Within ML-DFT-r2SCAN, Zr2IrAl3 (R-3m) is found to have a bulk elastic modulus of 154 GPa.

RbTl2VSe4 (#121) was studied in ML-DFT-HSE06, where its estimated bandgap equals 2.06 eV.

Within ML-DFT-r2SCAN, a-Si–Te–O–N (20.8 at.% Si, 15.1 at.% Te, 48.7 at.% O and 15.4 at.% N) (remark: a learned potential made the glass) is found to have an ε(0) of 9.8.

In0.75Al0.1875Ga0.0625As/AlSb on AlSb(110) was studied in ML-HSE06 + spin-orbit coupling (remark: this method failed a lab check), where its hole barrier from In0.75Al0.1875Ga0.0625As into AlSb equals -0.16 eV.